Surrogate-model predictions

estimated r2SCAN+rVV10 run on P-3m1 NiTe2(0001) on F-43m YNiBi(100) (remark: this method failed a lab check: work of separation) finished: work of separation per unit area = 1.3 J m⁻²
estimated r2SCAN+rVV10 run on L10 NbIr(110)/rock-salt GdSb(100) interface finished: work of separation per unit area = 2.8 J m⁻²
estimated r2SCAN+rVV10 run on cubic SrPd2(111)/orthorhombic FeP2(001) interface (remark: this method failed a lab check: work of separation) finished: work of separation per unit area = 2.4 J m⁻²
estimated r2SCAN+rVV10 run on P-6m2 WN(10-10) on P-3m1 PtTe2(0001) finished: work of separation per unit area = 0.6 J m⁻²
estimated r2SCAN+rVV10 run on Tl(0001) on top of Ca-terminated CaSnO3(010) (remark: this method failed a lab check: a work of adhesion's change between two substrates) finished: interface separation energy = 0.6 J m⁻²
estimated r2SCAN+rVV10 run on I4/mcm W5Si3(110) on I4/mcm Fe2B(101) finished: work of separation per unit area = 4.9 J m⁻²
estimated r2SCAN+rVV10 run on monoclinic Ta2O5(100)/trigonal SiO2(10-11) interface finished: work of separation per unit area = 2.1 J m⁻²
estimated r2SCAN+rVV10 run on tetragonal Sn(100)/fluorite ThO2(110) interface (remark: this method failed a lab check: work of separation) finished: work of separation per unit area = 0.6 J m⁻²
estimated r2SCAN+rVV10 run on Au(001) on top of Ca-terminated CaZrO3(010) (remark: this method failed a lab check: a work of adhesion's change between two substrates) finished: interface separation energy = 1 J m⁻²
estimated r2SCAN+rVV10 run on orthorhombic Ti6Ge5(011)/monoclinic Pt6Si5(001) interface finished: work of separation per unit area = 3.6 J m⁻²
estimated r2SCAN+rVV10 run on tetragonal ZrSiSe(001)/hexagonal Nb4AlC3(0001) interface finished: work of separation per unit area = 2.1 J m⁻²
estimated r2SCAN+rVV10 run on cubic LaPd3(111)/cubic TmAu(111) interface finished: work of separation per unit area = 2.5 J m⁻²
estimated r2SCAN+rVV10 run on orthorhombic ZrSi(001)/monoclinic ZrO2(11-1) interface (remark: this method failed a lab check: work of separation) finished: work of separation per unit area = 1.5 J m⁻²
estimated r2SCAN+rVV10 run on orthorhombic Bi2GeO5(100)/cubic GaAs(110) interface finished: work of separation per unit area = 1.1 J m⁻²
estimated r2SCAN+rVV10 run on SiC(110) [F-43m]/cubic BeSe(110) interface finished: work of separation per unit area = 1.6 J m⁻²
estimated r2SCAN+rVV10 run on Fm-3m RbCl(100) on Pn-3m Ag2O(110) finished: work of separation per unit area = 0.6 J m⁻²